Machine-learning estimates, not calculations

| Formula | Theory | Remark | Interfacial work of separation [J/m2] |
|---|---|---|---|
| Cd(0001) on top of CaZrO3(001) | surrogate r²SCAN+rVV10 | this method failed a lab check: a work of adhesion's change between two substrates | 0.56 |
| orthorhombic VB(010) deposited on orthorhombic YSi(010) | surrogate r²SCAN+rVV10 | - | 2.67 |
| tetragonal Ba2Nb5O9(001) deposited on B2 TbMg(100) | surrogate r²SCAN+rVV10 | - | 2.49 |
| Fm-3m Rh(111) on I4/mcm Ir3Si(101) | surrogate r²SCAN+rVV10 | - | 5.05 |
| C15 NdPt2(100) deposited on hexagonal Be(10-10) | surrogate r²SCAN+rVV10 | - | 3.25 |
| Pm-3m TbHg(100) on P6/mmm BaAg5(11-21) | surrogate r²SCAN+rVV10 | - | 2.19 |
| L12 ThRh3(100) deposited on cubic HfRu(111) | surrogate r²SCAN+rVV10 | - | 5.17 |
| C15 NdMg2(100) deposited on hexagonal WN(10-12) | surrogate r²SCAN+rVV10 | - | 3.26 |
| Pu2C3-type Y2C3(100) deposited on cubic GaAs(100) | surrogate r²SCAN+rVV10 | this method failed a lab check: work of separation | 2.2 |
| tetragonal Hf2Si(101) deposited on tetragonal VNi3(001) | surrogate r²SCAN+rVV10 | - | 4.08 |
| C15 ZrW2(110) deposited on tetragonal CdZnTe2(100) [zincblende (110)] | surrogate r²SCAN+rVV10 | this method failed a lab check: work of separation | 2.27 |
| R-3m KTbS2(0001) on Pnnm InS(010) | surrogate r²SCAN+rVV10 | - | 0.34 |
| hexagonal TiSe(10-10) deposited on TiSi2-type RuAl2(101) | surrogate r²SCAN+rVV10 | this method failed a lab check: work of separation | 1.75 |
| zircon-type ZrSiO4(110) deposited on rhombohedral ZnCO3(10-14) | surrogate r²SCAN+rVV10 | - | 0.37 |
| P63/mmc Mg(10-10) on Pnma Ru2Si(001) | surrogate r²SCAN+rVV10 | - | 2.7 |
| Ba(110) on top of rutile-structured TiO2(101) | surrogate r²SCAN+rVV10 | this method failed a lab check: a work of adhesion's change between two substrates | 1.66 |
| Pm-3m NdCd(100) on P6/mmm LaGa2(10-12) | surrogate r²SCAN+rVV10 | - | 2.28 |
| rhombohedral Pd20Te7(01-12) deposited on cubic LuS(100) | surrogate r²SCAN+rVV10 | - | 2.33 |
| Pm-3m ScPt(111) on P63/mmc Os(10-10) | surrogate r²SCAN+rVV10 | - | 4.02 |
| Fm-3m TbTe(100) on Pm-3m HoRh(110) | surrogate r²SCAN+rVV10 | - | 1.46 |
| Ir(001) on top of Li2O(110) | surrogate r²SCAN+rVV10 | this method failed a lab check: a work of adhesion's change between two substrates | 1.72 |
| cubic ScAl3(110) deposited on β-YSF(10-10) | surrogate r²SCAN+rVV10 | this method failed a lab check: work of separation | 1.2 |
| hexagonal CdS(10-10) deposited on rhombohedral AgScO2(01-12) | surrogate r²SCAN+rVV10 | - | 0.95 |
| Pm-3m ScPt(110) on Pm-3m HfRu(110) | surrogate r²SCAN+rVV10 | - | 4.08 |
| orthorhombic PdSi(101) deposited on tetragonal Hf2Si(101) | surrogate r²SCAN+rVV10 | - | 3.21 |
| Mg(0001) on top of LiGaO2(010) | surrogate r²SCAN+rVV10 | this method failed a lab check: a work of adhesion's change between two substrates | 1.42 |
| fcc Co(110) deposited on tetragonal HfO2(001) | surrogate r²SCAN+rVV10 | this method failed a lab check: work of separation | 1.59 |
| orthorhombic Ti6Ge5(010) deposited on orthorhombic CaTiO3(100) | surrogate r²SCAN+rVV10 | this method failed a lab check: work of separation | 1.92 |
| monoclinic Cu2GeSe3(010) deposited on orthorhombic InOF(100) | surrogate r²SCAN+rVV10 | - | 0.83 |
| bcc Na(110) deposited on orthorhombic FeAl6(100) | surrogate r²SCAN+rVV10 | - | 1.05 |
| orthorhombic BaZnF4(010) deposited on orthorhombic ThS2(100) | surrogate r²SCAN+rVV10 | - | 0.32 |
| bcc Li(100) deposited on marcasite-type OsSb2(101) | surrogate r²SCAN+rVV10 | this method failed a lab check: work of separation | 2.08 |